Surrogate-model predictions

cubic ZnSe, substitutional silicon impurity at the zinc site paired with beryllium in an interstitial position (Si_Zn–Be_i) by surrogate HSE06 (remark: shallow levels aren't counted) -> transition level above valence band (+2/+1) 2.22 eV
wurtzite AlN (P63mc), Ba on Al's site next to Se on N's site by surrogate HSE06 (remark: shallow levels aren't counted) -> transition level above valence band (+3/+2) 0.13 eV
m-HfO2, substitutional sodium impurity at the hafnium site paired with a substitutional rhenium impurity at the hafnium site (NaHf–ReHf) by ML-predicted HSE06 (remark: shallow levels aren't counted) -> transition level above valence band (-3/-4) 5.56 eV
monoclinic indium gallium zinc oxide InGaZnO4 (P2/m, no. 10), substitutional nitrogen impurity at the oxygen site paired with a substitutional antimony impurity at the zinc site (NO–SbZn), ordered alloy phase by estimated HSE06 (remark: shallow levels aren't counted) -> transition level above valence band (+1/0) 2.74 eV
hexagonal La2O3, substitutional germanium impurity at the lanthanum site paired with a substitutional sulfur impurity at the oxygen site (GeLa–SO) by ML-HSE06 (remark: shallow levels aren't counted) -> transition level above valence band (+1/-1) 3.55 eV
2H-MoS2 (P63/mmc), In on Mo's site next to interstitial F by ML-estimated HSE06 (remark: shallow levels aren't counted) -> transition level above valence band (-1/-2) 0.33 eV
alpha-quartz SiO2, substitutional calcium impurity at the silicon site paired with a substitutional gallium impurity at the silicon site (CaSi–GaSi) by surrogate HSE06 (remark: shallow levels aren't counted) -> transition level above valence band (0/-1) 2.31 eV
wurtzite GaN, substitutional fluorine impurity at the nitrogen site paired with a substitutional molybdenum impurity at the gallium site (FN–MoGa) by surrogate HSE06 (remark: shallow levels aren't counted) -> transition level above valence band (+3/+2) 1.15 eV
rutile SnO2 (P42/mnm), Mg on Sn's site next to a vacancy of O by ML-predicted HSE06 (remark: shallow levels aren't counted) -> transition level above valence band (+1/0) 0.57 eV
bixbyite In2O3, substitutional aluminum impurity at the indium site paired with a substitutional molybdenum impurity at the indium site (AlIn–MoIn) by ML-HSE06 (remark: shallow levels aren't counted) -> transition level above valence band (+3/+2) 1.69 eV
alpha-Al2O3 (R-3c), C on O's site next to interstitial Be by ML-predicted HSE06 (remark: shallow levels aren't counted) -> transition level above valence band (+6/+5) 0.96 eV
C (Fd-3m), P on C's site next to interstitial Be by ML-predicted HSE06 (remark: shallow levels aren't counted) -> transition level above valence band (+1/0) 4.14 eV
2H-WSe2 (P63/mmc, no. 194), substitutional magnesium impurity at the tungsten site paired with a substitutional rhenium impurity at the tungsten site (MgW–ReW) by ML-predicted HSE06 (remark: shallow levels aren't counted) -> transition level above valence band (0/-1) 0.29 eV
diamond cubic Si (Fd-3m), Ag on Si's site next to Ga on Si's site by ML-predicted HSE06 (remark: shallow levels aren't counted) -> transition level above valence band (0/-1) 0.66 eV
HfZrO4 (Pc), C on O's site next to interstitial Mn, an ordered alloy by ML-estimated HSE06 (remark: shallow levels aren't counted) -> transition level above valence band (+5/+3) 2.4 eV
alpha-BeO, Ag on Be's site next to Cl on O's site by ML-HSE06 (remark: shallow levels aren't counted) -> transition level above valence band (+2/+1) 0.47 eV
monoclinic ZrO2 (P21/c), La on Zr's site next to Zn on Zr's site by ML-HSE06 (remark: shallow levels aren't counted) -> transition level above valence band (0/-1) 0.93 eV
rhombohedral perovskite LaAlO3, substitutional germanium impurity at the lanthanum site paired with an oxygen antisite on the aluminum site (GeLa–OAl) by estimated HSE06 (remark: shallow levels aren't counted) -> transition level above valence band (0/-2) 3.41 eV
diamond-cubic Ge, substitutional barium dopant paired with a substitutional antimony dopant (BaGe–SbGe) by ML-predicted HSE06 (remark: shallow levels aren't counted) -> transition level above valence band (+1/0) 0.38 eV
cubic Y2O3 (Ia-3, no. 206), substitutional carbon impurity at the yttrium site paired with a substitutional indium impurity at the yttrium site (CY–InY) by ML-HSE06 (remark: shallow levels aren't counted) -> transition level above valence band (+3/+2) 0.39 eV
4H-SiC, substitutional nitrogen impurity at the carbon site paired with copper in an interstitial position (N_C–Cu_i) by surrogate HSE06 (remark: shallow levels aren't counted) -> transition level above valence band (+2/0) 1.9 eV
beta-Ga2O3 (C2/m, no. 12), substitutional copper impurity at the gallium site paired with a substitutional tellurium impurity at the oxygen site (CuGa–TeO) by ML-estimated HSE06 (remark: shallow levels aren't counted) -> transition level above valence band (-1/-2) 3.21 eV
sinoite (Si2N2O), substitutional boron impurity at the silicon site paired with iron in an interstitial position (B_Si–Fe_i) by estimated HSE06 (remark: shallow levels aren't counted) -> transition level above valence band (0/-1) 4.59 eV
zinc-blende GaSb (F-43m), vacancy of Ga next to interstitial Mn by surrogate HSE06 (remark: shallow levels aren't counted) -> transition level above valence band (+1/0) 0.03 eV